Calculated results with some random noise added

approximate DFT-r2SCAN gives Mn diffusing interstitially in AlN (q = +1) (remark: The lowest form's or the saddle's largest moves, in the smaller cell and then in HSE06, add up to over 0.8 Å, so HSE06's value is less sure; At the highest saddle the closed shell isn't the lowest electronic state; If the spin changes on the way, to 4 unpaired electrons, the barrier in r2SCAN could be as low as 0.92 eV; If the spin changes on the way, to 4 unpaired electrons, the barrier in HSE06 could be as low as 0.72 eV; If the spin changes on the way, to 2 unpaired electrons, the barrier in r2SCAN in the smaller cell could be as low as 1.69 eV) an energy barrier for migration within the (0 0 1) plane of 2.91 eV.

approximate DFT-HSE06 gives Mg diffusing interstitially in diamond-cubic C (q = +2) a barrier to long-range migration in three dimensions of 2.01 eV.

approximate DFT-r2SCAN predicts that La diffusing interstitially in tetragonal SnO (q = +3) (remark: In r2SCAN a form with the displaced host atom further from the guest, or the host further rearranged, lies up to 0.3 eV below the lowest compact form) has an energy barrier for migration within the (0 0 1) plane of 1.9 eV.

approximate DFT-HSE06 gives K diffusing interstitially in rutile TiO2 (q = +1) a migration energy along [0 0 1] of 1.76 eV.

approximate DFT-r2SCAN predicts that migration of the F_O–V_O pair in α-quartz GeO2 (q = +1) has a barrier to long-range migration in three dimensions of 3.23 eV.

approximate DFT-r2SCAN gives N diffusing interstitially in AlAs (q = -1) a barrier to long-range migration in three dimensions of 1.71 eV.

approximate DFT-r2SCAN gives P migration by the interstitial mechanism in HfO2 (space group P21/c) (monoclinic, charge +5) an energy barrier for migration within the (1 0 0) plane of 2.43 eV.

approximate DFT-r2SCAN predicts that Ga migration by the interstitial mechanism in ZrO2 (space group P21/c) (monoclinic, charge +1) has a migration energy along [1 0 1] of 2.62 eV.

approximate DFT-r2SCAN gives Cu migration by the vacancy mechanism in ZnS (space group F-43m) (zinc-blende, on Zn's site, paired with a vacancy of Zn, charge -3) (remark: The guest and the vacancy have formal charges of one sign, so they may repel, and be kept together only by the definition) a barrier to long-range migration in three dimensions of 1.32 eV.

approximate DFT-r2SCAN gives Br diffusing interstitially in rhombohedral AlLaO3 (q = +1) a barrier to long-range migration in three dimensions of 1.47 eV.

approximate DFT-r2SCAN gives migration of the Co_Ti–V_Ti pair in TiN (remark: The lowest form has the vacancy as far from the guest as the definition allows, so they may repel, and be kept together only by the definition) a barrier to long-range migration in three dimensions of 2.97 eV.

approximate DFT-r2SCAN gives Be migration by the vacancy mechanism in Y2O3 (space group Ia-3) (bixbyite, on Y's site, paired with a vacancy of Y, charge -4) (remark: The guest and the vacancy have formal charges of one sign, so they may repel, and be kept together only by the definition) a barrier to long-range migration in three dimensions of 2.68 eV.

approximate DFT-HSE06 gives Br diffusing interstitially in hexagonal BN (q = -1) an energy barrier for migration within the (0 0 1) plane of 0.34 eV.

approximate DFT-HSE06 predicts that migration of the S_N–V_N pair in GaN (q = +2) (remark: The guest and the vacancy have formal charges of one sign, so they may repel, and be kept together only by the definition) has an energy barrier for migration within the (0 0 1) plane of 4.22 eV.

approximate DFT-r2SCAN predicts that Pt diffusing interstitially in 4H-SiC (q = 0) has an energy barrier for migration within the (0 0 1) plane of 0.89 eV.

approximate DFT-r2SCAN gives Pd diffusing interstitially in zircon-type HfSiO4 (q = +2) a migration energy along [0 0 1] of 0.77 eV.

approximate DFT-r2SCAN predicts that N diffusing interstitially in ordered crystalline ZnGaInO4 (q = +3) has a migration energy along [0 1 0] of 1.08 eV.

approximate DFT-r2SCAN gives Co diffusing interstitially in bixbyite Sc2O3 (q = +1, unpaired electrons: 2) a barrier to long-range migration in three dimensions of 1.39 eV.

approximate DFT-HSE06 gives Ar diffusing interstitially in InP (q = 0) a barrier to long-range migration in three dimensions of 1.07 eV.

approximate DFT-r2SCAN gives Se migration by the vacancy mechanism in GaP (space group F-43m) (zinc-blende, on P's site, paired with a vacancy of P, charge +2) (remark: The guest and the vacancy have formal charges of one sign, so they may repel, and be kept together only by the definition; The lowest form's or the saddle's largest moves, in the smaller cell and then in HSE06, add up to over 0.8 Å, so HSE06's value is less sure) a barrier to long-range migration in three dimensions of 2.72 eV.

approximate DFT-HSE06 predicts that Mn diffusing interstitially in bulk 2H-WS2 (q = +2, unpaired electrons: 5) has an energy barrier for migration within the (0 0 1) plane of 1.04 eV.